formula, space group, system, method, remark, result
glassy Zr0.28In0.12S0.6, -, -, ML-r2SCAN with HSE06's shift, a learned potential made the glass; this method failed a lab check, predicted Tauc gap 2.27 eV
Ti2NbZn(112), I4/mmm, -, ML-DFT-r2SCAN, -, work function 4.36 eV
Ce (001) on NaCl (110), -, -, ML-r2SCAN+rVV10, this method failed a lab check, work of separation 0.58 J/m²
Ba3LaSb3, P21/c, -, ML-r2SCAN+rVV10, -, mean electron mass 1.11 m_e
H-terminated diamond (111) with a NiSi2 overlayer, -, -, ML-DFT-r2SCAN, -, interface energy 0.16 J/m²
3C-SiC (001) with a ScAl3 overlayer, -, -, ML-r2SCAN with HSE06 band edges, this method failed a lab check, electron barrier 0.35 eV
Ta3V gate on Al2O3, -, -, ML-DFT-r2SCAN, a learned potential made the glass, unrelaxed work of separation 3.13 J/m²
IrPTe, P213, -, ML-DFT-r2SCAN, -, electronic permittivity 16.3
IrOsAsTeSeS, P21, "neutral tellurium vacancy, in the tellurium-rich limit", ML-r2SCAN+rVV10, -, defect formation energy 4.41 eV
Rh2O3(II)-type gallium oxide, -, "gallium-site gold, growth conditions giving the lowest defect formation energy", ML-r2SCAN with HSE06 band edges, further charges may be stable, formation energy with Fermi level in mid gap 3.51 eV
K2Ni2Hf2Se7, C2/m, "neutral selenium vacancy, in the selenium-rich limit", ML-r2SCAN+U, -, defect formation energy 2.20 eV
GeIr2(NH3)10Br10, C2/m, -, ML-r2SCAN+rVV10, -, hole mass 8.2 m_e
WPd4, I4/m, -, ML-DFT-r2SCAN, -, phonon-limited resistivity at 300 K 27.3 μΩ cm
ScMg2CSb, P42/mmc, -, ML-DFT-r2SCAN, -, predicted band gap 0.00 eV
KBC2WH9, P21/c, -, ML-HSE06+D3, -, energy of formation -0.16 eV/atom
Hf3In2Ga8Co2Ni2, P-42m, -, ML-DFT-r2SCAN, -, predicted band gap 0.00 eV